# Approximate values from a learned model for known or invented materials (not simulated directly)

According to ML-HSE06, on the structure from r2SCAN, Cs2NaAsF6 [Fm-3m] has an optical dielectric constant ε∞ calculated with HSE06 of 2.39.

At the ML-r²SCAN level, ordered Mg0.5Zn0.5P4 [Pn-3] shows an ε_inf of 10.8.

According to ML-HSE, B1 Ga1 Te3 [Cc] has an ε_inf of 9.3.

At the ML-r²SCAN level, At2 Ga2 Li2 Pb1 Po4 [P-3m1] shows an ε_inf of 10.7.

According to ML-r²SCAN, dipotassium hexafluorotitanate [Amm2] has a high-frequency dielectric constant ε∞ (r2SCAN) of 2.15.

According to ML-r²SCAN, Ba2 Ca3 Mg3 Sn1 Te9 [R3m] has a high-frequency dielectric constant ε∞ (r2SCAN) of 6.89.

At the ML-r²SCAN level, As3 K1 O13 Sn3 Zr1 [P21] shows a high-frequency dielectric constant ε∞ (r2SCAN) of 3.63.

According to ML-HSE, As1 Na1 S2 [P21/c] has an ε_inf of 5.08.

At the ML-HSE level, Al1 As2 Ba1 Li1 [C2/m] shows an ε_inf of 8.1.

At the ML-r2SCANh level, Be1 Mg1 Te2 [I-42d] shows an ε_inf of 5.81.

According to ML-HSE, C16H18ClNO2 [P21] has an ε_inf of 2.70.

According to ML-r2SCANh, Cs1 Mg1 O4 Sn1 Tl1 [R3] has an ε_inf of 3.44.

At the ML-HSE level, N7 Nb1 O24 Sn2 [P21/c] shows an ε_inf of 2.62.

According to ML-HSE, Y2TiVO6 [P21/c] has an ε_inf of 5.78.

According to ML-HSE, As1 C1 Ca1 Fe1 O7 [R-3c] has an ε_inf of 3.47.

At the ML-r2SCAN and HSE06 level, Ag2 Mn1 Se4 Si1 [I-4] shows an ε_inf of 6.27.

At the ML-r2SCAN+U and HSE06 level, Cd1 Co1 F6 Li2 [R3] shows an ε_inf of 2.28.

At the ML-r²SCAN level, O13 Sr5 Ti4 [Cmc21] shows a high-frequency dielectric constant ε∞ (r2SCAN) of 5.01.

At the ML-HSE level, Nb4Co5As5 [I-4] shows an ε_inf of 16.8.

According to ML-HSE, Cr1 Hf5 O36 Sr24 [P-3] has an ε_inf of 3.42.

At the ML-r2SCAN and HSE06 level, Br3 Cu1 Na1 O9 [P-1] shows an ε_inf of 2.99.

According to ML-r²SCAN, Ag2 Ba1 Mg1 O8 V2 [P-3] has an ε_inf of 4.24.

According to ML-HSE, Ga2 Ge1 Mg1 N4 [I-42m] has an ε_inf of 4.92.

At the ML-HSE level, Co1 Rb6 Se4 [P63mc] shows an ε_inf of 3.62.

According to ML-r²SCAN, FrRb2Ga2AuO6 [Cmcm] has an ε_inf of 3.22.

At the ML-r²SCAN level, Li2MgSe2 [P-3m1] shows a high-frequency dielectric constant ε∞ (r2SCAN) of 4.75.

At the ML-HSE level, Hg2 K2 O11 Ti3 Zn2 [P-1] shows an ε_inf of 3.49.

According to ML-HSEsol, Hf1 Mg1 P2 [I-42d] has an ε_inf of 7.36.

According to ML-HSEsol, Co1 Cs1 O8 S2 [P-1] has an ε_inf of 2.94.

According to ML-r2SCAN and r2SCAN+rVV10, Rb2Hg2PoCl8 [C2/m] has an ε_inf of 3.37.

At the ML-HSE level, zinc(II) fluoride [P3121] shows an ε_inf of 2.09.

According to ML-r²SCAN, Li1 N2 Nb1 [P4bm] has a high-frequency dielectric constant ε∞ (r2SCAN) of 7.80.